Estimated by a model fitted to DFT

Calculations on Nb3Sn(110) on top of W2B(101) with ML-r2SCAN+rVV10 yield a W_sep of 6 J m-2.
With ML-r2SCAN+rVV10, we obtain for HoTl(110) on top of Y3Ge5(010) a W_sep of 1.8 J m-2.
Calculations on SmRh(111) on top of LiI(110) with ML-r2SCAN+rVV10 (remark: this method failed a lab check: work of separation) yield a W_sep of 0.8 J m-2.
Calculations on NiB(110) on top of Zn2V2O7(110) with ML-r2SCAN+rVV10 (remark: this method failed a lab check: work of separation) yield a W_sep of 1.4 J m-2.
Calculations on RhSi(100) on top of triclinic HfZrO4(001) [baddeleyite (001)] with ML-r2SCAN+rVV10 (remark: this method failed a lab check: work of separation) yield a W_sep of 1.2 J m-2.
Calculations on Pt2Si(101) on top of Pb(111) with ML-r2SCAN+rVV10 yield a W_sep of 1.9 J m-2.
Calculations on Re(10-11) on top of Si(100) with ML-r2SCAN+rVV10 (remark: this method failed a lab check: work of separation) yield a W_sep of 4.4 J m-2.
With ML-r2SCAN+rVV10, we obtain for Ba2OTe(001) on top of Si2CN4(100) a W_sep of 0.6 J m-2.
Calculations on Nb2C(100) on top of cubic TaN(100) with ML-r2SCAN+rVV10 yield a W_sep of 3.6 J m-2.
With ML-r2SCAN+rVV10, we obtain for Mo(100) on top of tetragonal HfO2(101) (remark: this method failed a lab check: work of separation) a W_sep of 2.3 J m-2.
Calculations on Im-3m Li(110) on Pnnm Pd2B(110) with ML-r2SCAN+rVV10 yield a W_sep of 2.4 J m-2.
Calculations on Nb3Au(110) on top of HfMo2(100) with ML-r2SCAN+rVV10 yield a W_sep of 5 J m-2.
Calculations on AgMg(110) on top of O-terminated delafossite-type PdCoO2(0001) with ML-r2SCAN+rVV10 (remark: this method has passed no lab check, and failed one on pairs that react) yield a W_sep of 4 J m-2.
With ML-r2SCAN+rVV10, we obtain for ScAs(100) on top of AlInP2(001) [zincblende (100)] (remark: this method failed a lab check: work of separation) a W_sep of 1.4 J m-2.
With ML-r2SCAN+rVV10, we obtain for NaBr(100) on top of CdSnAs2(110) a W_sep of 0.3 J m-2.
With ML-r2SCAN+rVV10, we obtain for ScB12(110) on top of CaCN2(01-12) (remark: this method failed a lab check: work of separation) a W_sep of 1.4 J m-2.
Calculations on Pt(111) on top of ruthenium diboride-type RuB2(210) with ML-r2SCAN+rVV10 (remark: this method has passed no lab check, and failed one on pairs that react) yield a W_sep of 4.1 J m-2.
Calculations on Nb2C(100) on top of GeF2(100) with ML-r2SCAN+rVV10 (remark: this method failed a lab check: work of separation) yield a W_sep of 3 J m-2.
Calculations on YB2(10-11) on top of CsH(100) with ML-r2SCAN+rVV10 (remark: this method failed a lab check: work of separation) yield a W_sep of 0.8 J m-2.
Calculations on FePt(100) on top of Rb2ZnCl4(001) with ML-r2SCAN+rVV10 (remark: this method failed a lab check: work of separation) yield a W_sep of 0.8 J m-2.
With ML-r2SCAN+rVV10, we obtain for R-3m RbYS2(0001) on F-43m AlP(110) a W_sep of 0.2 J m-2.
Calculations on P63/mmc Ti2AlC(0001) on Pm-3m LaSn3(111) with ML-r2SCAN+rVV10 yield a W_sep of 3.1 J m-2.
With ML-r2SCAN+rVV10, we obtain for cubic La(110) on top of LaCu2(10-11) a W_sep of 2 J m-2.
With ML-r2SCAN+rVV10, we obtain for Fe3Si(100) on top of NiS(10-11) a W_sep of 3.4 J m-2.